ML-HSE06 with spin–orbit coupling predicts that ZnO/Al0.5625Ga0.4375N on GaN(0001) (remark: this method failed a lab check) has a hole barrier from the first layer into the second of 0.45 eV. ML-HSE06 with spin–orbit coupling gives the interface of InGaAs (43.75% In) with Ge, pseudomorphic on Si(001) (remark: this method failed a lab check) a hole barrier from the first layer into the second of -0.41 eV. ML-HSE06 with spin–orbit coupling predicts that the interface of GaAs with InAlAs (81.25% In), pseudomorphic on InP0.875Sb0.125(001) (remark: this method failed a lab check) has a hole barrier from the first layer into the second of 0.30 eV. ML-HSE06 with spin–orbit coupling gives the interface of AlAsP (12.5% P) with ZnSe, pseudomorphic on ZnSe(001) (remark: this method failed a lab check) a hole barrier from the first layer into the second of 0.42 eV. ML-HSE06 with spin–orbit coupling predicts that the interface of GaPSb (62.5% Sb) with AlGaAs (56.25% Al), pseudomorphic on Si0.25Ge0.75(110) (remark: this method failed a lab check) has a hole barrier from the first layer into the second of 1.02 eV. ML-HSE06 with spin–orbit coupling predicts that In0.1875Ga0.8125As/Hg0.0625Zn0.9375Se on GaAs(001) (remark: this method failed a lab check) has a hole barrier from the first layer into the second of 0.86 eV. ML-HSE06 with spin–orbit coupling predicts that the interface of InAlAs (93.75% In) with GaAsSb (81.25% Sb), pseudomorphic on AlAs0.625P0.375(001) (remark: this method failed a lab check) has a hole barrier from the first layer into the second of -0.68 eV. ML-HSE06 with spin–orbit coupling predicts that the interface of In0.5Al0.5As0.0625P0.9375 with Cd0.125Mg0.875S0.9375Se0.0625, pseudomorphic on MgS0.5Se0.5(110) (remark: this method failed a lab check) has a hole barrier from the first layer into the second of 1.65 eV. ML-HSE06 with spin–orbit coupling predicts that the interface of ZnCdSe (50% Zn) with GaPSb (68.75% Sb), pseudomorphic on InP(001) (remark: this method failed a lab check) has a hole barrier from the first layer into the second of -1.32 eV. ML-HSE06 with spin–orbit coupling gives the interface of InAlSb (81.25% In) with HgZnTe (62.5% Hg), pseudomorphic on In0.625Al0.375Sb(001) (remark: this method failed a lab check) a hole barrier from the first layer into the second of 0.21 eV. ML-HSE06 with spin–orbit coupling gives InAs0.1875P0.8125/In0.375Al0.1875Ga0.4375Sb on Al0.25Ga0.75Sb(001) (remark: this method failed a lab check) a hole barrier from the first layer into the second of -0.79 eV. ML-HSE06 with spin–orbit coupling gives the interface of InAlAs (12.5% In) with InGaAs (43.75% In), pseudomorphic on AlAs(001) (remark: this method failed a lab check) a hole barrier from the first layer into the second of -0.60 eV. ML-HSE06 with spin–orbit coupling gives InP/Hg0.1875Mg0.8125Se on In0.875Al0.125P(001) (remark: this method failed a lab check) a hole barrier from the first layer into the second of 0.78 eV. ML-HSE06 with spin–orbit coupling gives the interface of Si0.21875Ge0.71875Sn0.0625 with SiGe (12.5% Ge), pseudomorphic on Si0.59375Ge0.40625(001) (remark: this method failed a lab check) a hole barrier from the first layer into the second of 0.70 eV. ML-HSE06 with spin–orbit coupling gives the interface of GaAsSb (37.5% Sb) with GaAsSb (25% Sb), pseudomorphic on In0.6875Ga0.3125P(001) (remark: this method failed a lab check) a hole barrier from the first layer into the second of 0.15 eV. ML-HSE06 with spin–orbit coupling predicts that the interface of In0.3125Ga0.6875As0.1875P0.8125 with ZnS0.3125Se0.5Te0.1875, pseudomorphic on ZnSe(001) (remark: this method failed a lab check) has a hole barrier from the first layer into the second of 0.32 eV.